* Gd3MgScO7(11-20) in P63: ML-RPBE ΔE_N (RPBE) 1.75 eV
* a-Ti0.75Ca0.16C0.09: ML-r²SCAN (remark: a learned potential made the glass; the modulus is about 15% above a fully relaxed glass's) Young's modulus (Y) 65 GPa
* K10Au5Se4O6 in C2: ML-r²SCAN (remark: without LO-TO splitting) highest phonon wavenumber at q = 0 (without LO–TO splitting) 615 1/cm
* NiSi3P4 (101) with a LuPd (111) overlayer: ML-r2SCAN+rVV10 (remark: this method failed a lab check) separation work 2.74 J m-2
* NaAg3Hg2Ge2Se8 in P-1: ML-r²SCAN clamped-ion permittivity ε∞ computed with the r2SCAN functional 8.2
* In0.9375Al0.0625As0.875Sb0.125/Al0.8125Ga0.1875As0.25Sb0.75 interface, coherently strained to (001)-oriented InP0.3125Sb0.6875: ML-HSE06 with spin–orbit coupling (remark: this method failed a lab check) band offset CBM(second layer) − CBM(first layer) 1.11 eV
* PrScTe2(0001) in R-3m: ML-r²SCAN r²SCAN adsorption energy of OOH 1.47 eV
* Ba3Mg3B2O6F6 in Cc: ML-r²SCAN effective mass (holes) 12.5 m_e